Surrogate-model predictions

At the ML-predicted HSE06 level, La_i with charge +3 in BN (P63/mmc) (hexagonal) shows a rate-limiting migration barrier of 0.98 eV.

At the ML-r2SCAN level, substitutional As on the N sublattice diffusing with a N vacancy in charge state -1 in GaN (P63mc) (wurtzite) shows a migration barrier of 4.36 eV.

According to ML-estimated HSE06, interstitially diffusing Hf carrying total charge +1 in ZnTe (F-43m) (zinc-blende) has a migration barrier of 1.73 eV.

According to ML-predicted r2SCAN, interstitial Zr with charge +4 in CaF2 (fluorite-type) has a long-range migration barrier of 2.99 eV.

At the ML-estimated r2SCAN level, Cu migration by the interstitial mechanism in HfSiO4 (I41/amd) (zircon-type, charge 0) shows a migration energy of 0.2 eV.

According to ML-estimated HSE06, Ta_int(+5) in Al2O3 (θ-phase) has a migration barrier of 2.32 eV.

At the surrogate HSE06 level, Se hopping via vacancies in InP (F-43m) (zinc-blende, on P's site, paired with a vacancy of P, charge -2) shows a hopping barrier for long-range diffusion of 2.41 eV.

According to surrogate r2SCAN, the -1 state of B_int in In0.5Ga0.5As, with In and Ga in alternate (001) planes (the real alloy is mostly random) has a migration energy of 1.02 eV.

According to ML-estimated r2SCAN, diffusing Ti interstitials in the +4 charge state in zinc-blende CdTe has a migration energy of 1.35 eV.

According to ML-estimated r2SCAN, diffusing Fe interstitials with charge +1 in GeO2 (α-quartz) has an energy barrier for diffusion (excluding formation) of 0.21 eV.

According to estimated HSE06, Hf_i with charge +4 in ZnS (zinc-blende) has a long-range migration barrier of 1.89 eV.

According to ML-estimated HSE06, mobile interstitial Fe in charge state +1 in Si2N2O (orthorhombic) has a rate-limiting migration barrier of 0.46 eV.

According to surrogate r2SCAN, B on Y moving with a neighbouring V_Y with charge -3 in YOF (rhombohedral) has a rate-limiting migration barrier of 2.54 eV.

At the ML-estimated HSE06 level, W_i in charge state 0 in ZnSe (F-43m) (zinc-blende) shows a long-range migration barrier of 1.19 eV.

At the ML-estimated HSE06 level, Br interstitial with charge +1 in BeO (wurtzite) shows a migration barrier of 1.77 eV.

According to ML-predicted r2SCAN, Be migration by the vacancy mechanism in BAs (F-43m) (zinc-blende, on B's site, paired with a vacancy of B, charge -2) has a kinetic barrier to long-range diffusion of 3.4 eV.

According to ML-r2SCAN, Li migration by the vacancy mechanism in Si (Fd-3m) (diamond-cubic, on Si's site, paired with a vacancy of Si, charge 0) has an activation energy for migration of 1.53 eV.

According to ML-r2SCAN, interstitial Sn, q = +2 in bixbyite Sc2O3 has a diffusion barrier of 1.6 eV.

At the ML-r2SCAN level, Ta_int carrying total charge +1 in GaP (zinc-blende) shows a rate-limiting migration barrier of 1.59 eV.

At the estimated HSE06 level, Mo(Ga) diffusing via V(Ga), q = -1 in GaSb (F-43m) (zinc-blende) shows a migration barrier of 1.9 eV.

At the ML-predicted r2SCAN level, Re_Si bound to a nearest-neighbour Si vacancy [+1] in SiC (3C) shows a migration barrier of 4.78 eV.

At the estimated r2SCAN level, vacancy-assisted Zn on Si sites (with V_Si) in NiSi2 (Fm-3m) (fluorite-type) shows a long-range migration barrier of 1.75 eV.

At the surrogate r2SCAN level, substitutional Ni on the Ti sublattice diffusing with a Ti vacancy in the +2 charge state in TiO2 (anatase) shows an activation energy for migration of 2.48 eV.

According to surrogate r2SCAN, interstitial S in charge state +1 in GaAs (F-43m) (zinc-blende) has a diffusion barrier of 1.09 eV.

According to surrogate r2SCAN, P migration by the interstitial mechanism in MoS2 (P63/mmc) (bulk 2H, charge +1) has a migration barrier of 0.91 eV.

According to ML-r2SCAN, As(i) carrying total charge +1 in ZrO2 (monoclinic) has a migration energy of 2.55 eV.

According to ML-predicted r2SCAN, Fe migration by the vacancy mechanism in AlN (P63mc) (wurtzite, on Al's site, paired with a vacancy of Al, charge -1) has a hopping barrier for long-range diffusion of 2.84 eV.

According to estimated r2SCAN, Pt_Ta with a neighbouring V_Ta in TaC (Fm-3m) (rock-salt) has an activation energy for migration of 4.6 eV.

At the estimated r2SCAN level, the B_Pt–V_Pt complex in fcc Pt shows a migration enthalpy of 0.81 eV.

At the surrogate r2SCAN level, In migration by the vacancy mechanism in HfO2 (P21/c) (monoclinic, on Hf's site, paired with a vacancy of Hf, charge -5) shows a migration barrier of 2.27 eV.

According to ML-predicted r2SCAN, interstitial F atoms in NiSi (orthorhombic) has an activation energy for migration of 0.55 eV.

According to estimated r2SCAN meta-GGA, interstitial vanadium diffusion in O3Y2 (Ia-3) (bixbyite, charge state +5) has a migration barrier of 1.85 eV.